Rough figures, taken from calculations and perturbed at random

Calculations on the Zr(Al)–S(N) pair in AlN with approximate DFT-HSE06 yield a binding energy (> 0 is attractive) for (S(N)–Zr(Al))⁻¹ from S(N)⁰ + Zr(Al)⁻¹ of 0.77 eV.
With approximate DFT-HSE06, we obtain for the F(i)–Sn(Ga) pair in GaN (remark: F_i can rearrange into a lower defect) a binding energy (> 0 is attractive) for (Sn(Ga)–F(i))⁰ from Sn(Ga)⁺¹ + F(i)⁻¹ of 0.62 eV.
Calculations on the Ta(Hf)–C(O) pair in HfO2 (Pca2_1, no. 29) with approximate DFT-HSE06 yield a binding energy (> 0 is attractive) for (C(O)–Ta(Hf))⁻³ from C(O)⁻² + Ta(Hf)⁻¹ of 0.13 eV.
Calculations on the W(Mo)–F(S) pair in 2H-MoS2 with approximate DFT-HSE06 yield a binding energy (> 0 is attractive) for neutral defects of 0.17 eV.
Calculations on the O(i)–Be(Si) pair in 4H-SiC (P6_3mc, no. 186) with approximate DFT-HSE06 (remark: Be_Si–O_i can rearrange into a lower defect) yield a binding energy (> 0 is attractive) for neutral defects of 2.38 eV.
Calculations on the Sn(Si)–Ge(Si) pair in Si with approximate DFT-HSE06 yield a binding energy (> 0 is attractive) for neutral defects of 0.29 eV.
Calculations on the V(O)–Al(Ga) pair in monoclinic Ga2O3 with approximate DFT-HSE06 yield a binding energy (> 0 is attractive) for neutral defects of 0.1 eV.